# Properties predicted by machine learning for real and hypothetical materials (not first-principles results)

We ran ML-r²SCAN with HSE06 band edges on a substitutional niobium impurity at the zirconium site in ZrO2 (#137) (remark: further charges may be stable) and found that its (0/-1) level relative to the valence band maximum is 4.46 eV.

When interstitial N in ZnCN2 (Pna21) is calculated with ML-r²SCAN with HSE06 band edges (remark: further charges may be stable), the (0/-1) level relative to the valence band maximum is 2.21 eV.

We ran ML-HSE06 on C on Ta's site in Ta2Ni3S8 (Pbam) (remark: further charges may be stable) and found that its (0/-1) level relative to the valence band maximum is 0.75 eV.

We ran ML-HSE06 on a substitutional silicon impurity at the nitrogen site in 2H beta-CuSCN (remark: further charges may be stable) and found that its (0/-1) level relative to the valence band maximum is 1.53 eV.

When a substitutional oxygen impurity at the fluorine site in BaSr3F8 (#221) is calculated with ML-HSE06 (remark: further charges may be stable), the (0/-1) level relative to the valence band maximum is 4.46 eV.

We ran ML-HSE06 on a substitutional strontium impurity at the titanium site in Pb7TiO16 (#47) (remark: further charges may be stable) and found that its (0/-1) level relative to the valence band maximum is 0.38 eV.

When N on Se's site in GaSe (R3m) is calculated with ML-r²SCAN+rVV10 with HSE06 band edges (remark: further charges may be stable), the (0/-1) level relative to the valence band maximum is 0.18 eV.

When the vanadium vacancy in Ag2VO2(PO4) (#2) is calculated with ML-r²SCAN with HSE06 band edges (remark: further charges may be stable), the (0/-1) level relative to the valence band maximum is 1.11 eV.

When Ge on P's site in Si3Ge21P32 (C2) is calculated with ML-r²SCAN with HSE06 band edges (remark: further charges may be stable), the (0/-1) level relative to the valence band maximum is 0.31 eV.

When Zr vacancy in PbZrO3 (Imm2) is calculated with ML-HSE06 (remark: further charges may be stable), the (0/-1) level relative to the valence band maximum is 0.75 eV.

When the copper vacancy in CuAlS2 (#122) is calculated with ML-HSE06 (remark: further charges may be stable), the (0/-1) level relative to the valence band maximum is 0.18 eV.

We ran ML-HSE06 on a substitutional platinum impurity at the scandium site in Sc2Se3 (#12) (remark: further charges may be stable) and found that its (0/-1) level relative to the valence band maximum is 0.71 eV.

When arsenic on the yttrium site in Y4AsP3 (#215) is calculated with ML-r²SCAN with HSE06 band edges (remark: further charges may be stable), the (0/-1) level relative to the valence band maximum is 0.83 eV.

When the selenium vacancy in BaAg2Se2 (#62) is calculated with ML-r²SCAN with HSE06 band edges (remark: further charges may be stable), the (0/-1) level relative to the valence band maximum is 1.56 eV.

When a substitutional lithium impurity at the calcium site in Ca2SiO4 (#14) is calculated with ML-DD-RSH-CAM (remark: further charges may be stable), the (0/-1) level relative to the valence band maximum is 2.25 eV.

When a substitutional antimony impurity at the bismuth site in sillenite Bi12SiO20 is calculated with ML-r²SCAN with HSE06 band edges (remark: further charges may be stable), the (0/-1) level relative to the valence band maximum is 3.29 eV.

When Si on Sb's site in ZnSb (Pbca) is calculated with ML-HSE06 (remark: further charges may be stable), the (0/-1) level relative to the valence band maximum is 0.00 eV.

When a substitutional arsenic impurity at the selenium site in AuPSe4 (#2) is calculated with ML-HSE06 (remark: further charges may be stable), the (0/-1) level relative to the valence band maximum is 1.00 eV.

We ran ML-HSE06 on a substitutional chromium impurity at the antimony site in CuIn3Sb2Te2 (#115) (remark: further charges may be stable) and found that its (0/-1) level relative to the valence band maximum is 0.16 eV.

When interstitial As in LiSiAsTe (Pca21) is calculated with ML-HSE06 (remark: further charges may be stable), the (0/-1) level relative to the valence band maximum is 1.12 eV.

We ran ML-HSE06 on N on S's site in BeB2S4 (C2221) (remark: further charges may be stable) and found that its (0/-1) level relative to the valence band maximum is 0.42 eV.

When a substitutional tantalum impurity at the gallium site in Cs2GaCl2F3 (#12) is calculated with ML-r²SCAN+rVV10 with HSE06 band edges (remark: further charges may be stable), the (0/-1) level relative to the valence band maximum is 6.06 eV.

We ran ML-r²SCAN+rVV10 with HSE06 band edges on a substitutional cobalt impurity at the barium site in BaAg2SnSeS3 (#1) (remark: further charges may be stable) and found that its (0/-1) level relative to the valence band maximum is 0.61 eV.

When F on Se's site in Mg5SeS4 (I4/mmm) is calculated with ML-r²SCAN with HSE06 band edges (remark: further charges may be stable), the (0/-1) level relative to the valence band maximum is 3.36 eV.

When the nitrogen vacancy in C12H23NO6 (#1) is calculated with ML-r²SCAN+rVV10 with HSE06 band edges (remark: further charges may be stable), the (0/-1) level relative to the valence band maximum is 4.32 eV.

We ran ML-HSE06 on a substitutional magnesium impurity at the dysprosium site in Dy2OSe2 (#14) (remark: further charges may be stable; 4f levels left out) and found that its (0/-1) level relative to the valence band maximum is 0.17 eV.

We ran ML-DD-RSH-CAM on a substitutional beryllium impurity at the boron site in MgB2C2 (#162) (remark: further charges may be stable) and found that its (0/-1) level relative to the valence band maximum is 0.18 eV.

We ran ML-r²SCAN+rVV10 with HSE06 band edges on Te on Cl's site in AlICl6 (P21) (remark: further charges may be stable) and found that its (0/-1) level relative to the valence band maximum is 2.02 eV.

When the cadmium vacancy in CdTe4N2H4Cl2 (#12) is calculated with ML-r²SCAN+rVV10 with HSE06 band edges (remark: further charges may be stable), the (0/-1) level relative to the valence band maximum is 0.27 eV.

When the sulfur vacancy in PtTi3S8 (#166) is calculated with ML-HSE06 (remark: further charges may be stable), the (0/-1) level relative to the valence band maximum is 0.61 eV.

When the cesium vacancy in CsGdZnS3 (#63) is calculated with ML-DD-RSH-CAM (remark: further charges may be stable), the (0/-1) level relative to the valence band maximum is 0.73 eV.